# Values estimated by a neural network for known or invented materials (not calculations)

Rb₂AgSb (space group Cmcm, No. 63) by ML-r2SCAN+rVV10 → effective electron mass in the c direction 0.37 m_0
CaYCuSeS₂ (space group Cmcm, No. 63) by ML-r2SCAN → elastic stiffness C12 36 GPa
GeZnF₆ (space group R3̄m, No. 166) by ML-r2SCAN → predicted direct band gap 5.30 eV
Y₃NiAl₃P₂ (space group P6̄2m, No. 189) by ML-r2SCAN → g(E_F) 0.426 per eV per atom
Cd₂BiAlS₅ (space group Cmc2₁, No. 36) by ML-r2SCAN+rVV10 and r2SCAN → IR intensity of the most intense mode 744 km/mol
Sr5Ca (space group C2/m) by ML-r2SCAN → maximum plasma frequency 2.86 eV
tetragonal MgF₂(110) on bcc W(110) by ML-r2SCAN+rVV10 → shortest nearest-neighbour distance across the interface 2.17 Å
YbAgSb (space group P63mc) by ML-r2SCAN+rVV10 → imaginary dielectric function ε_2 (interband only) at 1.25 eV 7.0